Surrogate-model predictions

Compound  Symmetry  Case  Method  Remark  Result
HfSiO<sub>4</sub>  I4<sub>1</sub>/amd  fluorine at the oxygen position complexed with phosphorus at the hafnium position  surrogate hybrid DFT (HSE06)  shallow levels aren't counted  trap level E<sub>t</sub> − E<sub>v</sub> (−2/−4) 6.32 eV
ZB InP  -  tin at the indium position complexed with tantalum at the indium position  ML-estimated hybrid DFT (HSE06)  shallow levels aren't counted  trap level E<sub>t</sub> − E<sub>v</sub> (+2/+1) 0.89 eV
2H-AlN  -  phosphorus at the aluminum position complexed with yttrium at the aluminum position  ML-estimated hybrid DFT (HSE06)  shallow levels aren't counted  trap level E<sub>t</sub> − E<sub>v</sub> (+2/0) 3.79 eV
h-BN  P6<sub>3</sub>/mmc  gallium at the boron position complexed with tungsten at the boron position  ML-estimated hybrid DFT (HSE06)  shallow levels aren't counted  trap level E<sub>t</sub> − E<sub>v</sub> (0/−1) 4.35 eV
4H-SiC  -  zirconium at the carbon position complexed with fluorine in an interstitial position  ML-hybrid DFT (HSE06)  shallow levels aren't counted  trap level E<sub>t</sub> − E<sub>v</sub> (0/−1) 2.01 eV
diamond cubic Si  Fd-3m  iron in an interstitial position complexed with hydrogen in an interstitial position  ML-hybrid DFT (HSE06)  shallow levels aren't counted  trap level E<sub>t</sub> − E<sub>v</sub> (+1/0) 0.05 eV
monoclinic HfO2  P21/c  interstitial Cu next to interstitial F  ML-estimated hybrid DFT (HSE06)  shallow levels aren't counted  trap level E<sub>t</sub> − E<sub>v</sub> (+1/0) 2.62 eV
zinc-blende GaAs  -  carbon at the arsenic position complexed with fluorine at the arsenic position  ML-predicted hybrid DFT (HSE06)  shallow levels aren't counted  trap level E<sub>t</sub> − E<sub>v</sub> (+1/0) 0.96 eV
CuAu-I ordered InGaAs<sub>2</sub>  -  iron at the gallium position complexed with copper in an interstitial position, ordered alloy phase  estimated hybrid DFT (HSE06)  shallow levels aren't counted  trap level E<sub>t</sub> − E<sub>v</sub> (+1/0) 0.03 eV
HfZrO4  Pc  Ge on Zr's site next to Y on Zr's site, an ordered alloy  surrogate hybrid DFT (HSE06)  shallow levels aren't counted  trap level E<sub>t</sub> − E<sub>v</sub> (0/−1) 0.88 eV
alpha-quartz SiO<sub>2</sub>  P3<sub>2</sub>21  calcium at the silicon position complexed with germanium at the silicon position  ML-hybrid DFT (HSE06)  shallow levels aren't counted  trap level E<sub>t</sub> − E<sub>v</sub> (+1/0) 1.19 eV
diamond (C)  -  substitutional gold atom complexed with a substitutional germanium atom  ML-estimated hybrid DFT (HSE06)  shallow levels aren't counted  trap level E<sub>t</sub> − E<sub>v</sub> (0/−1) 2.03 eV
beta-Ga<sub>2</sub>O<sub>3</sub>  C2/m  silicon at the gallium position complexed with tantalum at the gallium position  ML-estimated hybrid DFT (HSE06)  shallow levels aren't counted  trap level E<sub>t</sub> − E<sub>v</sub> (+2/+1) 3.55 eV
bixbyite In<sub>2</sub>O<sub>3</sub>  -  rhenium at the indium position complexed with an oxygen interstitial  surrogate hybrid DFT (HSE06)  shallow levels aren't counted  trap level E<sub>t</sub> − E<sub>v</sub> (+4/+2) 1 eV
argutite (GeO<sub>2</sub>)  -  hafnium at the germanium position complexed with cobalt in an interstitial position  ML-predicted hybrid DFT (HSE06)  shallow levels aren't counted  trap level E<sub>t</sub> − E<sub>v</sub> (+2/+1) 2.3 eV
2H-WS<sub>2</sub>  -  vacancy on the sulfur sublattice complexed with manganese in an interstitial position  surrogate hybrid DFT (HSE06)  shallow levels aren't counted  trap level E<sub>t</sub> − E<sub>v</sub> (+1/0) 1 eV
2H-WSe2  P63/mmc  Li on W's site next to interstitial Ni  ML-hybrid DFT (HSE06)  shallow levels aren't counted  trap level E<sub>t</sub> − E<sub>v</sub> (+1/0) 0.03 eV
alpha-Al<sub>2</sub>O<sub>3</sub>  R-3c  gallium at the aluminum position complexed with sulfur at the oxygen position  estimated hybrid DFT (HSE06)  shallow levels aren't counted  trap level E<sub>t</sub> − E<sub>v</sub> (+2/0) 1.59 eV
rutile TiO2  P42/mnm  Mg on Ti's site next to Mn on Ti's site  ML-predicted hybrid DFT (HSE06)  shallow levels aren't counted  trap level E<sub>t</sub> − E<sub>v</sub> (0/−1) 0.54 eV
β-Si<sub>3</sub>N<sub>4</sub>  P6<sub>3</sub>/m  potassium at the silicon position complexed with phosphorus at the nitrogen position  ML-estimated hybrid DFT (HSE06)  shallow levels aren't counted  trap level E<sub>t</sub> − E<sub>v</sub> (−1/−2) 3.16 eV
monoclinic ZrO<sub>2</sub>  -  indium at the zirconium position complexed with silicon at the zirconium position  surrogate hybrid DFT (HSE06)  shallow levels aren't counted  trap level E<sub>t</sub> − E<sub>v</sub> (−1/−2) 4.99 eV
zinc-blende SiGe  F-43m  O on Ge's site next to interstitial F, an ordered alloy  estimated hybrid DFT (HSE06)  shallow levels aren't counted  trap level E<sub>t</sub> − E<sub>v</sub> (+1/0) 0.85 eV
Si<sub>2</sub>N<sub>2</sub>O  Cmc2<sub>1</sub>  lanthanum at the silicon position complexed with a vacancy on the silicon sublattice  surrogate hybrid DFT (HSE06)  shallow levels aren't counted  trap level E<sub>t</sub> − E<sub>v</sub> (−2/−3) 3.75 eV
hexagonal GaN  -  nickel at the gallium position complexed with a nitrogen interstitial  surrogate hybrid DFT (HSE06)  shallow levels aren't counted  trap level E<sub>t</sub> − E<sub>v</sub> (+1/0) 0.97 eV